formula  space group  system  functional  remark  result
CoAg$_{2}$Rh$_{4}$  #12  -  ML-r²SCAN  -  estimated bandgap energy 0.00 eV
Zr2WRu3  R-3m  (11-23) surface  ML-r²SCAN  -  work function 4.14 eV
1L ZrS$_{3}$ supported on Zn(0001)  -  -  ML-r2SCAN+rVV10 with HSE06 band edges  this method failed a lab check  n-type Schottky barrier 0.09 eV
Ba$_{4}$Nb$_{6}$O$_{19}$  #1  -  ML-r2SCAN+rVV10  -  enthalpy of formation -3.20 eV per atom